Surrogate-model predictions

Phosphorus in place of one zirconium atom paired with a scandium atom occupying a zirconium site in HfZrO4 (space group Pc) (an ordered alloy) was studied in ML-estimated HSE06, where its binding energy (positive if they attract) (P_Zr(+1) + Sc_Zr(-1) → P_Zr–Sc_Zr(0)) equals 0.32 eV.
Within estimated HSE06, Sn at a Si site paired with a V_Si vacancy in zinc-blende SiGe (an ordered alloy) is found to have a binding energy (Fermi level at the conduction band's bottom) of 0.25 eV.
A complex of substitutional scandium on the silicon sublattice and an extra, interstitial hydrogen atom in HfSiO4 (space group I41/amd) was studied in ML-estimated HSE06, where its stabilization energy of the pair in Sc_Si(-1) + H_i(-1) → Sc_Si–H_i(-2) equals -0.04 eV.
One Na atom in an interstitial position paired with an extra Na atom between lattice sites at nearest-neighbour distance in alpha-quartz SiO2 was studied in ML-predicted HSE06, where its binding energy associated with Na_i(-1) + Na_i(+1) → Na_i–Na_i(0) equals 2.23 eV.